Compound & Space group & Theory & R at λ = 650 nm [%] \\
\hline
tetragonal Ti4RuNi3Y2 & P-4m2 & ML-DFT (r2SCAN) & 52.2 \\
trigonal Bi6Ni4Cd8Sr3 & P31m & ML-DFT (r2SCAN) & 51.7 \\
orthorhombic CoHoGe & Pnma & ML-DFT (r2SCAN) & 46.3 \\
tetragonal In2Sc5Mg2Hf7N10O2 & P4/nmm & ML-DFT (r2SCAN) & 51.3 \\
tetragonal NiZrAsN & P4/nmm & ML-DFT (r2SCAN) & 41.2 \\
trigonal Mo2NiZn7Mn3 & P3m1 & ML-DFT (r2SCAN) & 54.9 \\
rhombohedral Al4Rh3Ca2Si2 & R3m & ML-DFT (r2SCAN) & 56.4 \\
Ag2GaAl2 & P-3m1 & ML-DFT (r2SCAN) & 82.0 \\
orthorhombic Ag6Zn5Sc & Immm & ML-DFT (r2SCAN) & 71.8 \\
YSn2Al & P63/mmc & ML-DFT (r2SCAN) & 66.1 \\
hexagonal AgTmGe & P63mc & ML-DFT (r2SCAN) & 56.1 \\
monoclinic Bi5Sr5As2S8 & C2/m & ML-r2SCAN+rVV10 & 29.8 \\
trigonal Al2Ni3Zn4 & P-3m1 & ML-DFT (r2SCAN) & 44.4 \\
hexagonal Ag5Ga4Al9Ba4 & P-6m2 & ML-DFT (r2SCAN) & 58.0 \\
tetragonal SY4Pd5 & P4/mmm & ML-DFT (r2SCAN) & 55.0 \\
tetragonal Sr2Ba2Ge & P4/mmm & ML-DFT (r2SCAN) & 44.3 \\